Estimated by a model fitted to DFT

According to surrogate HSE06, a complex of antisite In on the O sublattice and a substitutional Be impurity at the In site in bixbyite In2O3 (Ia-3) has a binding energy of the complex (> 0 is attractive) for n-type limit, EF = Ec of 1.5 eV.
According to estimated HSE06, Li on Si's site next to S on O's site in α-quartz SiO2 (P3221) has a binding energy of the complex (> 0 is attractive) for neutral pair from neutral constituents of 4.91 eV.
According to ML-predicted HSE06, a complex of interstitial N and a substitutional I impurity at the O site in α-SnO has a binding energy of the complex (> 0 is attractive) for I_{O}^{•} + N_{i}′ → (I_{O}-N_{i})^{×} of 0.33 eV.
At the ML-estimated HSE06 level, Sn on Ge's site next to Te on O's site in α-quartz GeO2 (P3121) shows a binding energy of the complex (> 0 is attractive) for neutral pair from neutral constituents of 0.18 eV.
At the surrogate HSE06 level, Ga on Si's site next to Se on Si's site in diamond cubic Si (Fd-3m) shows a binding energy of the complex (> 0 is attractive) for n-type limit, EF = Ec of 0.75 eV.
At the ML-HSE06 level, a complex of interstitial H and a substitutional Be impurity at the Zr site in ordered Hf0.5Zr0.5O2 (Pc) (alloy in an ordered configuration) shows a binding energy of the complex (> 0 is attractive) for neutral pair from neutral constituents of 5.08 eV.
At the surrogate HSE06 level, a vacancy of Zr next to interstitial Cr in monoclinic ZrO2 (P21/c) shows a binding energy of the complex (> 0 is attractive) for EF = Ev + Eg/2 of 4.39 eV.
At the ML-estimated HSE06 level, Sb on Si's site next to interstitial H in zinc-blende SiGe (F-43m) (an ordered alloy) shows a binding energy of the complex (> 0 is attractive) for n-type limit, EF = Ec of 0.55 eV.